# Output of a DFT surrogate for real and hypothetical materials (not first-principles results)

Compound & Space group & Method & Long-wavelength index of refraction \\
\hline
CaHf10Ti3N18 & Cc & ML-r2SCAN shifted to the HSE06 gap & 2.88 \\